Na4Al2S5 (No. 14), (001) surface, from the bulk band edges by ML-HSE -> ionization potential 5.6 eV
ScBO3 (No. 167), (10-14) surface, from the bulk band edges by ML-HSE -> ionization potential 8.4 eV
ZrCo4HgO9 (No. 15), (11-2) surface, from the bulk band edges by ML-HSE -> ionization potential 7.0 eV
CsHoSe2 (R-3m), (0001) surface, from the bulk band edges by ML-r2SCAN+rVV10 (remark: 4f levels left out) -> ionization potential 1.8 eV
HgZnSeS (No. 160), (11-20) surface, from the bulk band edges by ML-r2SCAN+rVV10 -> ionization potential 5.6 eV
YLuO3 (No. 185), (21-30) surface, from the bulk band edges by ML-r²SCAN -> ionization potential 5.2 eV
Cs2NaAs7 (No. 14), (100) surface, from the bulk band edges by ML-HSE -> ionization potential 3.8 eV
YIO4 (No. 15), (110) surface, from the bulk band edges by ML-HSE -> ionization potential 6.4 eV
NaCaP (P-62m), (10-10) surface, from the bulk band edges by ML-HSE -> ionization potential 2.9 eV
Gd4Po3S4 (No. 12), (001) surface, from the bulk band edges by ML-r2SCAN+rVV10 -> ionization potential 5.7 eV
Be3SiPN5 (P-1), (010) surface, from the bulk band edges by ML-r²SCAN -> ionization potential 6.5 eV
LaGa(PO4)2 (No. 164), (01-11) surface, from the bulk band edges by ML-r²SCAN -> ionization potential 7.9 eV
GeS (No. 36), (101) surface, from the bulk band edges by ML-r2SCAN+rVV10 -> ionization potential 5.2 eV
GdZn3As3 (No. 194), (0001) surface, from the bulk band edges by ML-r2SCAN+rVV10 -> ionization potential 4.5 eV
YLu3P4O16 (No. 21), (110) surface, from the bulk band edges by ML-r²SCAN -> ionization potential 7.7 eV
BaLaY3Si3O13 (No. 2), (10-1) surface, from the bulk band edges by ML-HSE -> ionization potential 7.1 eV
Ba2NH (R-3m), (10-14) surface, from the bulk band edges by ML-HSE -> ionization potential 2.8 eV
Ba3Si4P6 (No. 11), (10-1) surface, from the bulk band edges by ML-r²SCAN -> ionization potential 2.8 eV
MgF2 (No. 164), (0001) surface, from the bulk band edges by ML-r2SCAN+rVV10 -> ionization potential 10.4 eV
CaAl4Si2O11 (Cc), (11-1) surface, from the bulk band edges by ML-r²SCAN -> ionization potential 7.7 eV
TeGe2O6 (No. 15), (100) surface, from the bulk band edges by ML-HSE -> ionization potential 7.1 eV
Cd2BeTe3 (Cmc21), (010) surface, from the bulk band edges by ML-r2SCAN+rVV10 -> ionization potential 5.4 eV
Te4SeO7 (P-4), (113) surface, from the bulk band edges by ML-r²SCAN -> ionization potential 6.0 eV
CdMnSi2O6 (C2/c), (111) surface, from the bulk band edges by ML-r2SCAN+U -> ionization potential 5.5 eV